Surrogate-model predictions

Formula & Space group & System & Method & Remark & Result \\
\hline
triclinic Ag$_{2}$AlUCs$_{2}$Se$_{6}$ & P$\bar{1}$, no. 2 & - & ML-r2SCAN+rVV10 & - & electron band mass 9 m₀ \\
hexagonal Ga$_{3}$Rh$_{3}$As$_{2}$P & P$\bar{6}$2m, no. 189 & - & ML-r2SCAN & - & plasma energy ħω_p 3.9 eV \\
tetragonal RhCaP$_{3}$ & I4mm, no. 107 & - & ML-PBEsol+SOC & - & resistivity ρ at 300 K 44 uOhm cm \\
rhombohedral Ta$_{5}$Y$_{3}$Sr$_{2}$Si$_{3}$Ge$_{5}$N$_{2}$ & R$\bar{3}$m, no. 166 & - & ML-r2SCAN & - & B$_{0}$ 116 GPa \\
cubic PtTiSb & F$\bar{4}$3m, no. 216 & - & ML-r2SCAN, from the Fermi surface & - & ⟨ω$_{p}$⟩ 2.4 eV \\
tetragonal Zn$_{14}$CuTlS$_{16}$ & P$\bar{4}$m2, no. 115 & - & ML-r2SCAN & - & static dielectric constant κ 10 \\
orthorhombic ScCoCsS$_{3}$ & Cmcm, no. 63 & evaluated at temperature T = 300 K & ML-r2SCAN+rVV10 & - & isotopically pure κ$_{ph}$ 3.2 W m⁻¹ K⁻¹ \\
orthorhombic Ni$_{5}$Ir$_{3}$ & Cmmm, no. 65 & neutral nickel vacancy (V$_\text{Ni}$), Ni-rich conditions & ML-r2SCAN & - & ΔE$_{f}$ 1.5 eV \\
MgO(100) covered by Nb(111) & - & - & ML-r2SCAN+rVV10 with HSE06 band edges & this method failed a lab check & n-SBH 2.3 eV \\
interface of SrZrO$_{3}$ with KTaO$_{3}$, (001) orientation, at the in-plane lattice constant of PbZr$_{0.75}$Sn$_{0.25}$O$_{3}$ & - & - & an ML model of a dielectric-dependent hybrid+SOC & this method failed a lab check & conduction band step from SrZrO$_{3}$ to KTaO$_{3}$ -1.9 eV \\
CrB-type PtZr(131) surface & - & - & ML-PBEsol & - & specific surface energy 1.9 J m⁻² \\
trigonal GaSbTe & P3m1, no. 156 & - & ML-r2SCAN+rVV10 & - & B$_{0}$ 26 GPa \\
interface of KTa$_{0.75}$Sb$_{0.25}$O$_{3}$ with NaSbO$_{3}$, (001) orientation, at the in-plane lattice constant of LaAlO$_{3}$ & - & - & an ML model of a dielectric-dependent hybrid+SOC & this method failed a lab check & conduction band step from KTa$_{0.75}$Sb$_{0.25}$O$_{3}$ to NaSbO$_{3}$ -0.9 eV \\
a-Sb$_{32}$Te$_{39}$S$_{29}$ & - & - & ML-r2SCAN with HSE06's shift & a learned potential made the glass; this method failed a lab check & predicted optical gap E$_{opt}$ from Tauc extrapolation 0.8 eV \\
interface of SrSn$_{0.75}$Ti$_{0.25}$O$_{3}$ with KTa$_{0.25}$Nb$_{0.75}$O$_{3}$, (001) orientation, at the in-plane lattice constant of KTa$_{0.75}$Sb$_{0.25}$O$_{3}$ & - & - & an ML model of a dielectric-dependent hybrid+SOC & this method failed a lab check & conduction band step from SrSn$_{0.75}$Ti$_{0.25}$O$_{3}$ to KTa$_{0.25}$Nb$_{0.75}$O$_{3}$ -1.9 eV \\
Ni$_{79}$Al$_{7}$Si$_{14}$ metallic glass & - & - & ML-r2SCAN & a learned potential made the glass & mass density 7.9 g/cm³ \\